Machine-learning estimates, not calculations

According to estimated r2SCAN+rVV10, an orthorhombic PrScO3(100)/orthorhombic CaZrO3(100) junction has a W_sep of 3 J m-2.
According to estimated r2SCAN+rVV10, a cubic K2PtCl6(110)/rhombohedral NaYS2(0001) junction has a W_sep of 0.3 J m-2.
At the estimated r2SCAN+rVV10 level, an orthorhombic YGe(001)/face-centered cubic Au(100) junction shows a W_sep of 2.5 J m-2.
At the estimated r2SCAN+rVV10 level, a trigonal CaMg2N2(0001)/InSe(0001) [P63/mmc] junction shows a W_sep of 0.4 J m-2.